# Surrogate-model predictions for real and hypothetical materials (not simulated directly)

Within ML-r²SCAN, monoclinic In₁₁MgSr (C2/m, #12) is found to have a plasma frequency of 5.69 eV. tetragonal Hf₂OPtTi (P4/mmm, #123) was studied in ML-r²SCAN, where its plasma frequency equals 3.54 eV. triclinic Ca₂Ga₃InPt₄ (P-1, #2) was studied in ML-r²SCAN, where its plasma frequency equals 4.10 eV. CaAgZn (P4/mnc) was studied in ML-r²SCAN, where its plasma frequency equals 4.79 eV.